Estimated by a model fitted to DFT

We ran ML-r²SCAN+rVV10 on the TaMoN(001)/In(101) interface and found that its interface separation energy is 1.27 J m-2. We ran ML-r²SCAN+rVV10 on P63/mmc Pt2Si3(0001) on Cmcm YGe(111) and found that its interface separation energy is 2.27 J m-2. When the SrS(100)/KAs(001) interface is calculated with ML-r²SCAN+rVV10, the interface separation energy is 0.28 J m-2. We ran ML-r²SCAN+rVV10 on P3221 SiO2(10-11) on C2/c BiO2(111) and found that its interface separation energy is 2.24 J m-2. We ran ML-r²SCAN+rVV10 on the Fe4N(110)/bcc W(100) interface and found that its interface separation energy is 5.15 J m-2. We ran ML-r²SCAN+rVV10 on Pm-3m NdCd(100) on Fm-3m LaMg3(100) and found that its interface separation energy is 2.33 J m-2. When the CrB4(100)/LaMg(110) interface is calculated with ML-r²SCAN+rVV10, the interface separation energy is 3.67 J m-2. When Au(111) on a Li-ended LiAlO2(101) substrate is calculated with ML-r²SCAN+rVV10 (remark: this method failed a lab check: a work of adhesion's change between two substrates), the work of interfacial separation per unit area is 0.55 J m-2. We ran ML-r²SCAN+rVV10 on the FePd(001)/ZrSi2(021) interface and found that its interface separation energy is 3.79 J m-2. When the Mo(110)/HfTe2(0001) interface is calculated with ML-r²SCAN+rVV10, the interface separation energy is 1.47 J m-2. When the TaP(001)/Cu(111) interface is calculated with ML-r²SCAN+rVV10, the interface separation energy is 4.31 J m-2. When the PdAs2(111)/Mg4Ta2O9(0001) interface is calculated with ML-r²SCAN+rVV10 (remark: this method failed a lab check: work of separation), the interface separation energy is 0.85 J m-2. When the YAlO3(100)/rhombohedral LaAlO3(10-14) interface is calculated with ML-r²SCAN+rVV10, the interface separation energy is 3.99 J m-2. When the HfSi(210)/Gd3NbO7(010) interface is calculated with ML-r²SCAN+rVV10 (remark: this method failed a lab check: work of separation), the interface separation energy is 1.06 J m-2. When the YCu5(11-21)/La4Ti3O12(0001) interface is calculated with ML-r²SCAN+rVV10 (remark: this method failed a lab check: work of separation), the interface separation energy is 1.45 J m-2. We ran ML-r²SCAN+rVV10 on P212121 Ag2GeO3(001) on Pn-3m Ag2O(100) and found that its interface separation energy is 1.59 J m-2. We ran ML-r²SCAN+rVV10 on Pa-3 PdAs2(100) on Fm-3m PbSe(100) (remark: this method failed a lab check: work of separation) and found that its interface separation energy is 0.86 J m-2. We ran ML-r²SCAN+rVV10 on the Ti2C(100)/Os(10-10) interface and found that its interface separation energy is 4.73 J m-2. We ran ML-r²SCAN+rVV10 on Zn(0001) on a BaO(110) substrate (remark: this method failed a lab check: a work of adhesion's change between two substrates) and found that its work of interfacial separation per unit area is 1.1 J m-2. When the BaMoO3(100)/NbRu(101) interface is calculated with ML-r²SCAN+rVV10, the interface separation energy is 3.2 J m-2. When Cmcm SrSn(111) on I41md TaP(103) is calculated with ML-r²SCAN+rVV10, the interface separation energy is 1.46 J m-2. When the NiS(10-11)/P(010) interface is calculated with ML-r²SCAN+rVV10 (remark: this method failed a lab check: work of separation), the interface separation energy is 0.47 J m-2. We ran ML-r²SCAN+rVV10 on the TaRu(101)/AlB2-type YSi2(10-10) interface and found that its interface separation energy is 3.31 J m-2. When P-62m CaP(10-10) on R3c BiFeO3(11-20) is calculated with ML-r²SCAN+rVV10, the interface separation energy is 2.33 J m-2.